Approximate values: calculated results with some random noise added.

The short answer is that the approximate HSE06 + SOC energy of segregation from the bulk for B for Si in plane 5 (site 2, with 4 Si as neighbours) at a contact of amorphous Ti0.50Si0.50 on Si, sample 20 is about -0.39 eV.
Entry for germanium sitting on aluminum or gallium sites where the Al0.25Ga0.75N layer meets the underlying GaN(0001) (2.85×10¹⁴ per cm²): approximate r2SCAN energy to transfer the dopant from the GaN interior to the interface = about 0.01 eV.
With exchange and correlation described by approximate r2SCAN, the energy to transfer the dopant from the GaAs interior to the interface for F as an interstitial at the interface of GaAs on Ge(001) (1.55×10¹⁴ per cm²) is -0.3 eV.
For the silicon-hydrogen pair (Si_{C}–H_{i}) in 4H-SiC (P6_3mc), the pairing energy for neutral pair from neutral constituents (energy released on pairing) at the approximate HSE06 level of theory is about 0.93 eV.
The approximate r2SCAN+rVV10 with HSE06 band edges functional places the ΦBn for Sn (100) on corundum-structured Al2O3 (11−20) at about 2.8 eV.
With approximate HSE06, the energy of segregation from the germanium interior to the interface for P substituting for Ge at the interface between GaAs and the Ge(001) substrate (1.55×10¹⁴ per cm²) is -0.15 eV.
Approximate PBE0 puts the pairing energy for (S_{O}-O_{i})^•••• formed from S_{O}^•••• + O_{i}^× (energy released on pairing) for the sulfur-oxygen pair (S_{O}–O_{i}) in monoclinic HfO2 (remark: S_O–O_i(+4) has rearranged away from the named sites) at about 3.63 eV.
Estimated metastable (4+/3+) charge transition level above the VBM for the calcium-phosphorus pair (Ca_{Ga}–P_{N}) in wurtzite GaN (P6_3mc) (remark: Ca_Ga–P_N can rearrange into a lower defect) (approximate HSE06): about 0.68 eV.
